{"formula": "Rh", "sg": "Fm-3m", "case": "dilute Ni solute", "xc": "ML-DFT (r2SCAN)", "E_sol relative to the pure solute element [eV]": 0.16}